# Output of a DFT surrogate for known or invented materials

formula	functional	remark	unrelaxed work of separation [J/m2]
crystalline MoNiN2/a-Al2O3 interface	ML-DFT-r2SCAN	a learned potential made the glass	1.40
NiPb/a-ZrO2 interface, with 2 interfacial O atoms per nm²	ML-DFT-r2SCAN	a learned potential made the glass	1.01
NiV/a-ZrO2 interface	ML-DFT-r2SCAN	a learned potential made the glass	3.00
crystalline Mo3Re on amorphous Al2O3 with 2 O/nm² between them	ML-DFT-r2SCAN	a learned potential made the glass	2.05